ML-r²SCAN gives Be13Hg6Te15O4 (Cm) (at 300 K) an isotopically pure lattice thermal conductivity of 1.58 W/m·K.